Rough figures, taken from calculations and perturbed at random

monoclinic ZrO$_{2}$ (P2$_{1}$/c), carbon–hafnium defect pair (C$_{\mathrm{O}}$–Hf$_{\mathrm{Zr}}$); approximate HSE06 (remark: C_O–Hf_Zr(+6) may not be converged; C_O(+6) may not be converged); complex binding energy for C$_{\mathrm{O}}$[+6] + Hf$_{\mathrm{Zr}}$[0] -> (C$_{\mathrm{O}}$–Hf$_{\mathrm{Zr}}$)[+6] (energy released on pairing) 0.09 eV
wurtzite GaN, carbon–indium defect pair (C$_{\mathrm{N}}$–In$_{\mathrm{Ga}}$); approximate HSE06; complex binding energy for neutral pair from neutral constituents (energy released on pairing) -0.08 eV
corundum (Al$_{2}$O$_{3}$), silicon–vacancy defect pair (Si$_{\mathrm{Al}}$–V$_{\mathrm{O}}$); approximate HSE06 (remark: Si_Al–v_O can rearrange into a lower defect); complex binding energy for Si$_{\mathrm{Al}}$[+1] + V$_{\mathrm{O}}$[+1] -> (Si$_{\mathrm{Al}}$–V$_{\mathrm{O}}$)[+2] (energy released on pairing) 0.09 eV